| Compound | Symmetry | Theory | Remark | Result |
|---|---|---|---|---|
| Hf3Ge2 on SiGe(110) | - | ML-r2SCAN with HSE06 band edges | this method failed a lab check | electron barrier 0.56 eV |
| Li4Cd2P2Se | P-3m1 | ML-r2SCAN+rVV10 | - | estimated band gap 1.61 eV |
| Pt31NiS32 | Immm | ML-DFT-HSE06 | - | estimated band gap 1.19 eV |
| Sc2NiSi3 | P63/mmc | ML-DFT-r2SCAN | - | plasma frequency 2.75 eV |